Machine-learning estimates, not calculations

At the ML-r2SCAN+rVV10 level, diiridium phosphide (100) on YbHg (110) shows an interfacial work of separation of 3.59 J m⁻².

According to ML-r2SCAN+rVV10, P-6m2 MoC(11-20) on Pnma TlAgTe(001) (remark: this method failed a lab check: work of separation) has an interfacial work of separation of 1.66 J m⁻².

At the ML-r2SCAN+rVV10 level, Fd-3m MgAl2O4(111) on P-3m1 ZrSe2(0001) shows an interfacial work of separation of 0.81 J m⁻².

At the ML-r2SCAN+rVV10 level, CuAu3 (100) on MgAs4 (100) (remark: this method failed a lab check: work of separation) shows an interfacial work of separation of 1.4 J m⁻².